Q: What does ML-r2SCAN on a learned potential's paths give for migration of the C vacancy in MoC (molybdenum monocarbide) in P63/mmc (path: the easiest)?
A: The migration barrier is 2.6 eV.